ML-HSE06 with spin–orbit coupling gives Ga₀.₃₇₅Al₀.₆₂₅As/Al₀.₆₂₅Ga₀.₃₇₅As₀.₄₃₇₅Sb₀.₅₆₂₅, (001) orientation, at the in-plane lattice constant of AlP (remark: this method failed a lab check) a valence band lineup (Al₀.₆₂₅Ga₀.₃₇₅As measured from Al₀.₆₂₅Ga₀.₃₇₅As₀.₄₃₇₅Sb₀.₅₆₂₅) of -0.88 eV.
ML-HSE06 with spin–orbit coupling gives Ga₀.₅In₀.₅P/Mg₀.₁₈₇₅Cd₀.₈₁₂₅S, (001) orientation, at the in-plane lattice constant of ZnSe (remark: this method failed a lab check) a valence band lineup (In₀.₅Ga₀.₅P measured from Cd₀.₈₁₂₅Mg₀.₁₈₇₅S) of 1.04 eV.
ML-HSE06 with spin–orbit coupling predicts that Zn₀.₆₂₅Mg₀.₃₇₅O/Ga₀.₅₆₂₅Al₀.₄₃₇₅N, (0001) orientation, at the in-plane lattice constant of GaN (remark: this method failed a lab check) has a valence band lineup (Mg₀.₃₇₅Zn₀.₆₂₅O measured from Al₀.₄₃₇₅Ga₀.₅₆₂₅N) of 0.03 eV.
ML-HSE06 with spin–orbit coupling gives GaSb/In₀.₁₈₇₅Al₀.₇₅Ga₀.₀₆₂₅As₀.₆₂₅Sb₀.₃₇₅, (001) orientation, at the in-plane lattice constant of GaSb (remark: this method failed a lab check) a valence band lineup (GaSb measured from In₀.₁₈₇₅Al₀.₇₅Ga₀.₀₆₂₅As₀.₆₂₅Sb₀.₃₇₅) of 0.53 eV.
ML-HSE06 with spin–orbit coupling gives In0.125Ga0.875As/Zn0.5625Cd0.3125Mg0.125Se0.375Te0.625 on InP(001) (remark: this method failed a lab check) a valence band lineup (In₀.₁₂₅Ga₀.₈₇₅As measured from Zn₀.₅₆₂₅Cd₀.₃₁₂₅Mg₀.₁₂₅Se₀.₃₇₅Te₀.₆₂₅) of 0.31 eV.
ML-HSE06 with spin–orbit coupling predicts that In₀.₁₈₇₅Al₀.₁₂₅Ga₀.₆₈₇₅As/Ga₀.₁₈₇₅In₀.₈₁₂₅As, (001) orientation, at the in-plane lattice constant of InP₀.₈₇₅Sb₀.₁₂₅ (remark: this method failed a lab check) has a valence band lineup (In₀.₁₈₇₅Al₀.₁₂₅Ga₀.₆₈₇₅As measured from In₀.₈₁₂₅Ga₀.₁₈₇₅As) of 0.08 eV.
ML-HSE06 with spin–orbit coupling gives Zn₀.₄₃₇₅Hg₀.₅₆₂₅S/Al₀.₅Ga₀.₅As₀.₉₃₇₅P₀.₀₆₂₅, (001) orientation, at the in-plane lattice constant of InP (remark: this method failed a lab check) a valence band lineup (Hg₀.₅₆₂₅Zn₀.₄₃₇₅S measured from Al₀.₅Ga₀.₅As₀.₉₃₇₅P₀.₀₆₂₅) of -0.67 eV.
ML-HSE06 with spin–orbit coupling gives Ga₀.₈₁₂₅Al₀.₁₈₇₅N/In₀.₁₈₇₅Al₀.₁₈₇₅Ga₀.₆₂₅N, (0001) orientation, at the in-plane lattice constant of In₀.₀₆₂₅Al₀.₆₈₇₅Ga₀.₂₅N (remark: this method failed a lab check) a valence band lineup (Al₀.₁₈₇₅Ga₀.₈₁₂₅N measured from In₀.₁₈₇₅Al₀.₁₈₇₅Ga₀.₆₂₅N) of -0.26 eV.
ML-HSE06 with spin–orbit coupling predicts that AlSb₀.₄₃₇₅As₀.₅₆₂₅/GaSb₀.₄₃₇₅As₀.₅₆₂₅, (001) orientation, at the in-plane lattice constant of GaAs (remark: this method failed a lab check) has a valence band lineup (AlAs₀.₅₆₂₅Sb₀.₄₃₇₅ measured from GaAs₀.₅₆₂₅Sb₀.₄₃₇₅) of -0.46 eV.
ML-HSE06 with spin–orbit coupling predicts that Ga₀.₄₃₇₅Al₀.₅₆₂₅As/In₀.₅₆₂₅Al₀.₃₇₅Ga₀.₀₆₂₅As, (001) orientation, at the in-plane lattice constant of GaAs (remark: this method failed a lab check) has a valence band lineup (Al₀.₅₆₂₅Ga₀.₄₃₇₅As measured from In₀.₅₆₂₅Al₀.₃₇₅Ga₀.₀₆₂₅As) of -0.30 eV.
ML-HSE06 with spin–orbit coupling gives MgSe₀.₁₈₇₅S₀.₈₁₂₅/Al₀.₈₇₅In₀.₁₂₅As, (001) orientation, at the in-plane lattice constant of Si₀.₉₀₆₂₅Ge₀.₀₉₃₇₅ (remark: this method failed a lab check) a valence band lineup (MgS₀.₈₁₂₅Se₀.₁₈₇₅ measured from In₀.₁₂₅Al₀.₈₇₅As) of -2.04 eV.
ML-HSE06 with spin–orbit coupling gives AlSb₀.₈₁₂₅As₀.₁₈₇₅/MgSe₀.₇₅S₀.₂₅, (001) orientation, at the in-plane lattice constant of InP (remark: this method failed a lab check) a valence band lineup (AlAs₀.₁₈₇₅Sb₀.₈₁₂₅ measured from MgS₀.₂₅Se₀.₇₅) of 2.40 eV.
ML-HSE06 with spin–orbit coupling predicts that Ga₀.₀₆₂₅In₀.₉₃₇₅As/Ga₀.₄₃₇₅Al₀.₅₆₂₅Sb, (001) orientation, at the in-plane lattice constant of InP (remark: this method failed a lab check) has a valence band lineup (In₀.₉₃₇₅Ga₀.₀₆₂₅As measured from Al₀.₅₆₂₅Ga₀.₄₃₇₅Sb) of -0.51 eV.
ML-HSE06 with spin–orbit coupling predicts that Al0.25Ga0.75N/In0.1875Al0.8125N on GaN(10−10) (remark: this method failed a lab check) has a valence band lineup (Al₀.₂₅Ga₀.₇₅N measured from In₀.₁₈₇₅Al₀.₈₁₂₅N) of 0.15 eV.
ML-HSE06 with spin–orbit coupling predicts that Zn0.4375Cd0.5625Se/In0.9375Ga0.0625P on InP(001) (remark: this method failed a lab check) has a valence band lineup (Zn₀.₄₃₇₅Cd₀.₅₆₂₅Se measured from In₀.₉₃₇₅Ga₀.₀₆₂₅P) of -0.37 eV.
ML-HSE06 with spin–orbit coupling gives GaSb/GaAs0.875Sb0.125 on InP(110) (remark: this method failed a lab check) a valence band lineup (GaSb measured from GaAs₀.₈₇₅Sb₀.₁₂₅) of 0.65 eV.
ML-HSE06 with spin–orbit coupling gives Al₀.₃₁₂₅Ga₀.₆₈₇₅As₀.₀₆₂₅P₀.₉₃₇₅/Sn₀.₀₉₃₇₅Ge₀.₉₀₆₂₅, (001) orientation, at the in-plane lattice constant of Si₀.₇₈₁₂₅Ge₀.₂₁₈₇₅ (remark: this method failed a lab check) a valence band lineup (Al₀.₃₁₂₅Ga₀.₆₈₇₅As₀.₀₆₂₅P₀.₉₃₇₅ measured from Ge₀.₉₀₆₂₅Sn₀.₀₉₃₇₅) of -1.51 eV.
ML-HSE06 with spin–orbit coupling gives AlAs/In₀.₂₅Al₀.₂₅Ga₀.₅As₀.₄₃₇₅Sb₀.₅₆₂₅, (001) orientation, at the in-plane lattice constant of InP (remark: this method failed a lab check) a valence band lineup (AlAs measured from In₀.₂₅Al₀.₂₅Ga₀.₅As₀.₄₃₇₅Sb₀.₅₆₂₅) of -0.87 eV.
ML-HSE06 with spin–orbit coupling gives In₀.₅₆₂₅Ga₀.₄₃₇₅As₀.₅₆₂₅P₀.₄₃₇₅/In₀.₃₇₅Al₀.₆₂₅As₀.₄₃₇₅Sb₀.₅₆₂₅, (001) orientation, at the in-plane lattice constant of InP (remark: this method failed a lab check) a valence band lineup (In₀.₅₆₂₅Ga₀.₄₃₇₅As₀.₅₆₂₅P₀.₄₃₇₅ measured from In₀.₃₇₅Al₀.₆₂₅As₀.₄₃₇₅Sb₀.₅₆₂₅) of -0.47 eV.
ML-HSE06 with spin–orbit coupling gives Ge₀.₆₂₅Si₀.₃₇₅/Sn₀.₀₃₁₂₅Si₀.₉₆₈₇₅, (001) orientation, at the in-plane lattice constant of Ge (remark: this method failed a lab check) a valence band lineup (Si₀.₃₇₅Ge₀.₆₂₅ measured from Si₀.₉₆₈₇₅Sn₀.₀₃₁₂₅) of 0.26 eV.
ML-HSE06 with spin–orbit coupling gives Ga₀.₈₇₅In₀.₁₂₅As/In₀.₂₅Al₀.₇₅As₀.₇₅P₀.₂₅, (001) orientation, at the in-plane lattice constant of In₀.₁₂₅Ga₀.₈₇₅As (remark: this method failed a lab check) a valence band lineup (In₀.₁₂₅Ga₀.₈₇₅As measured from In₀.₂₅Al₀.₇₅As₀.₇₅P₀.₂₅) of 0.50 eV.
ML-HSE06 with spin–orbit coupling predicts that Si0.15625Ge0.84375/Al0.1875Ga0.8125As on Ge(110) (remark: this method failed a lab check) has a valence band lineup (Si₀.₁₅₆₂₅Ge₀.₈₄₃₇₅ measured from Al₀.₁₈₇₅Ga₀.₈₁₂₅As) of 0.61 eV.
ML-HSE06 with spin–orbit coupling predicts that GaSb₀.₉₃₇₅As₀.₀₆₂₅/Cd₀.₆₈₇₅Zn₀.₃₁₂₅S, (001) orientation, at the in-plane lattice constant of GaAs (remark: this method failed a lab check) has a valence band lineup (GaAs₀.₀₆₂₅Sb₀.₉₃₇₅ measured from Zn₀.₃₁₂₅Cd₀.₆₈₇₅S) of 2.35 eV.
ML-HSE06 with spin–orbit coupling gives ZnTe₀.₂₅Se₀.₇₅/ZnTe₀.₆₂₅Se₀.₃₇₅, (001) orientation, at the in-plane lattice constant of Zn₀.₃₇₅Cd₀.₆₂₅Se (remark: this method failed a lab check) a valence band lineup (ZnSe₀.₇₅Te₀.₂₅ measured from ZnSe₀.₃₇₅Te₀.₆₂₅) of -0.22 eV.